Machine-learning estimates, not calculations

Q: What does ML-estimated HSE06 give for Lu on Hf's site next to interstitial Mn in monoclinic HfO2 (P21/c) (remark: shallow levels aren't counted)?
A: The location of ε(0/-1) above the valence band edge is 3.69 eV.